Estimates for ideal, clean interfaces

estimated r2SCAN+rVV10 run on hexagonal Hf(0001)/tetragonal Sn(101) junction finished: W_sep = 2.96 J m-2
estimated r2SCAN+rVV10 run on cubic Al(100)/cubic ZrO2(110) junction (remark: this method failed a lab check: work of separation) finished: W_sep = 1.35 J m-2
estimated r2SCAN+rVV10 run on cubic LaPt2(110)/tetragonal InGaP2(112) [zincblende (110)] junction (remark: this method failed a lab check: work of separation) finished: W_sep = 2.2 J m-2
estimated r2SCAN+rVV10 run on tetragonal LaCuOSe(100)/rhombohedral KYS2(10-14) junction finished: W_sep = 1.02 J m-2
estimated r2SCAN+rVV10 run on orthorhombic NiSb2(110)/rhombohedral NaTmS2(10-14) junction (remark: this method failed a lab check: work of separation) finished: W_sep = 1.07 J m-2
estimated r2SCAN+rVV10 run on Pmmn Cu3Sn(021) on I4/m Ti5Se4(110) finished: W_sep = 1.14 J m-2
estimated r2SCAN+rVV10 run on orthorhombic BaAg2(011)/hexagonal Sc2O2S(0001) junction (remark: this method failed a lab check: work of separation) finished: W_sep = 0.69 J m-2
estimated r2SCAN+rVV10 run on cubic Pt(111)/cubic SrMg(110) junction finished: W_sep = 3.48 J m-2
estimated r2SCAN+rVV10 run on interface between Au(111) and HfO2(001) (baddeleyite type) (remark: this method failed a lab check: a work of adhesion's change between two substrates) finished: W_sep = 0.83 J m-2
estimated r2SCAN+rVV10 run on I4/mcm Ir3Si(101) on Pnma IrGe(001) finished: W_sep = 3.46 J m-2
estimated r2SCAN+rVV10 run on Fm-3m Cu(100) on F-43m GaP(100) (remark: this method failed a lab check: work of separation) finished: W_sep = 2.4 J m-2
estimated r2SCAN+rVV10 run on cubic Rh(100)/cubic BeSe(110) junction (remark: this method failed a lab check: work of separation) finished: W_sep = 2 J m-2
estimated r2SCAN+rVV10 run on Pm-3m TiRu(100) on Fm-3m AcH2(110) finished: W_sep = 2.45 J m-2
estimated r2SCAN+rVV10 run on rhombohedral InBO3(10-14)/tetragonal Ba2OTe(001) junction finished: W_sep = 0.77 J m-2
estimated r2SCAN+rVV10 run on I4/mcm TiSb2(110) on P6422 TaSi2(0001) finished: W_sep = 2.4 J m-2
estimated r2SCAN+rVV10 run on hexagonal Nd(0001)/SiC(111)B (F-43m) junction (remark: this method failed a lab check: work of separation) finished: W_sep = 3.88 J m-2
estimated r2SCAN+rVV10 run on cubic Au(111)/orthorhombic YGe(001) junction finished: W_sep = 2.16 J m-2
estimated r2SCAN+rVV10 run on tetragonal NiSi3P4(101)/monoclinic BiO2(100) junction finished: W_sep = 2.69 J m-2
estimated r2SCAN+rVV10 run on R-3c GaF3(10-14) on Fm-3m AgBr(110) finished: W_sep = 0.55 J m-2
estimated r2SCAN+rVV10 run on cubic ZrN(100)/cubic HfC(100) junction finished: W_sep = 4.16 J m-2
estimated r2SCAN+rVV10 run on orthorhombic Cu3Al(100)/cubic SrHg(110) junction finished: W_sep = 1.93 J m-2
estimated r2SCAN+rVV10 run on tetragonal BAsO4(100)/cubic CaTe(100) junction finished: W_sep = 0.5 J m-2
estimated r2SCAN+rVV10 run on orthorhombic BeO2H2(001)/cubic CdTe(110) junction finished: W_sep = 0.37 J m-2
estimated r2SCAN+rVV10 run on rhombohedral B6O(01-12)/tetragonal BiOF(001) junction finished: W_sep = 1.84 J m-2
estimated r2SCAN+rVV10 run on orthorhombic MgNb2O6(010)/tetragonal NiSi3P4(102) junction finished: W_sep = 1.06 J m-2
estimated r2SCAN+rVV10 run on monoclinic Nb2O5(100)/orthorhombic Mg2PN3(100) junction finished: W_sep = 2.2 J m-2
estimated r2SCAN+rVV10 run on interface between Sb(0001) and rutile-type IrO2(100) (remark: this method has passed no lab check, and failed one on pairs that react) finished: W_sep = 1.33 J m-2
estimated r2SCAN+rVV10 run on interface between Cd(0001) and Si-terminated W5Si3-type W5Si3(110) (remark: this method has passed no lab check, and failed one on pairs that react) finished: W_sep = 1.37 J m-2
estimated r2SCAN+rVV10 run on hexagonal Hf5Ge3(10-11)/hexagonal Mo2GaC(0001) junction finished: W_sep = 4.17 J m-2
estimated r2SCAN+rVV10 run on Fm-3m Cu(100) on I4/mmm In(110) finished: W_sep = 2.1 J m-2
estimated r2SCAN+rVV10 run on Pm-3m NbRh3(100) on Pm-3m PrMg(100) finished: W_sep = 3.93 J m-2
estimated r2SCAN+rVV10 run on orthorhombic CaAg(111)/orthorhombic KAuO2(001) junction (remark: this method failed a lab check: work of separation) finished: W_sep = 0.23 J m-2